Approximate values from a learned model for possibly hypothetical materials (not first-principles results)

Formula & Symmetry & Case & Method & Remark & Result \\
\hline
WY$_4$S$_5$ & I4/m & (3 1 0) face & ML-DFT (r2SCAN) & - & WF 2.62 eV \\
CoZr$_2$As & P2$_1$/m & - & ML-DFT (r2SCAN) & - & estimated band gap 0.00 eV \\
Rh(111) on ZrSiO4(100) (zircon structure) & - & - & ML-r²SCAN+rVV10 & this method failed a lab check & ideal work of separation (W$_{sep}$) 1.10 J/m^2 \\
P-O glass (4 at.% O, balance P, 2.385 g/cc) & - & - & ML-DFT (r2SCAN) & a learned potential made the glass & total dielectric constant (electronic + ionic) 15.9 \\
ZnCu$_8$Ca$_3$ & R3m & - & ML-DFT (r2SCAN) & - & estimated band gap 0.00 eV \\
Mo$_5$Si$_3$C & P$\bar{4}$n2 & - & ML-DFT (r2SCAN) & - & plasma frequency 3.19 eV \\
largely disordered RhZr on amorphous HfO2 with 4.5 O/nm² between them & - & - & ML-DFT (r2SCAN) & a learned potential made the glass; this method failed a lab check & metal gate effective work function 3.85 eV \\
Sc2InCo2GeIr4 & Pmmn & - & ML-DFT (r2SCAN) & - & plasma frequency 2.91 eV \\
orthorhombic V$_3$B$_4$(001)/tetragonal MnF$_2$(100) interface & - & - & ML-r²SCAN+rVV10 & this method failed a lab check & separation work 1.86 J/m^2 \\
Bi$_2$Pt$_2$Pd$_3$ & C2/m & - & ML-DFT (r2SCAN) & - & ΔE$_f$ -0.16 eV per atom \\
Nb$_3$Sb on top of Si(111) & - & - & ML-DFT (r2SCAN) & - & specific interfacial energy 0.49 J/m^2 \\
monolayer MoTe2 on Rh(111) & - & - & ML-r²SCAN+rVV10 with HSE06 band edges & this method failed a lab check & n-type Schottky barrier 0.81 eV \\
NiSe$_4$I$_2$Br$_4$ & Pna2$_1$ & - & ML-r²SCAN+rVV10, without spin-orbit coupling, over all directions & - & electron effective mass m* 1.74 m0 \\
Sc$_2$CaO$_4$ & Cmcm & vanadium on the Ca site, in the growth that favours it most & ML-r²SCAN with HSE06 band edges & further charges may be stable & defect formation enthalpy with the Fermi energy at midgap -0.61 eV \\
TiLi$_4$F$_7$ & Imm2 & - & ML-r²SCAN+U+rVV10 & without LO-TO splitting & highest-frequency Γ mode without LO–TO splitting 621 cm-1 \\
ordered SiSe$_{0.5}$S$_{1.5}$ & P4$_2$/nmc & (1 0 1) face & ML-r²SCAN+rVV10 & - & surface formation energy 0.17 J/m^2 \\
Co$_4$HoMg & F$\bar{4}$3m & (1 1 1) face & an ML model of the study of adsorption in HSE06+D4 (starting from r²SCAN's structures) & - & CO adsorption energy (HSE06+D4) -2.67 eV \\
Hf$_4$P$_3$ & I$\bar{4}$3d & (4 1 1) face & ML-DFT (r2SCAN) & - & surface formation energy 1.60 J/m^2 \\
Cu$_4$PdCo & C2/m & - & ML-r²SCAN+rVV10 & - & G 62 GPa \\
CrPdTe$_4$ & C2/m & - & ML-r²SCAN+rVV10 & - & plasma frequency 3.42 eV \\
Zr$_2$Ca$_3$O$_7$ & I4/mmm & (1 0 0) face, from the bulk band edges & ML-hybrid DFT (HSE06) & - & valence band maximum below the vacuum level 5.53 eV \\
SiPN$_3$ & P2$_1$ & (0 1 0) face & ML-DFT (r2SCAN) & - & valence band maximum below the vacuum level 7.07 eV \\
FeO & P4/nmm & $\mathrm{V_{Fe}}$[0] defect, Fe-rich & ML-r²SCAN+rVV10 & - & formation enthalpy 0.46 eV \\
Pt$_3$Sn(111) deposited on Li-ended LiAlO$_2$(101) & - & - & ML-r²SCAN+rVV10 with HSE06 band edges & - & n-type Schottky barrier 3.29 eV \\